Estimated by a model fitted to DFT

According to surrogate r2SCAN+rVV10, pyrochlore Bi2Ru2O7(111) on cubic LaH2(111) has a work of interfacial separation of 4.1 J/m². According to surrogate r2SCAN+rVV10, cubic Cu3Au(100) on t-ZrO2(100) (remark: this method failed a lab check: work of separation) has a work of interfacial separation of 1.44 J/m². According to surrogate r2SCAN+rVV10, tetragonal ZrAl3(001) on tetragonal Th2N2Te(101) (remark: this method failed a lab check: work of separation) has a work of interfacial separation of 1.1 J/m². According to surrogate r2SCAN+rVV10, orthorhombic GdAlO3(100) on cubic K2Se(110) has a work of interfacial separation of 0.91 J/m².